Surrogate-model predictions

Formula & Space group & System & Functional & Binding energy of the complex (> 0 is attractive) for ($\mathrm{In_{Hf}}$-$\mathrm{Be_{i}}$) (q = -2) from $\mathrm{In_{Hf}}$ (q = -1) + $\mathrm{Be_{i}}$ (q = -1) [eV] \\
\hline
monoclinic hafnia & P2$_1$/c & Be interstitial neighboring In incorporated on the Hf sublattice & ML-predicted HSE06 & 0.19 \\